YGa on InAlP2(110)
functional: ML-r2SCAN
specific interfacial energy: -0.86 J/m^2

MgGeN2O6 in C2/c
functional: ML-r2SCAN
average electron effective mass: 5.5 m_0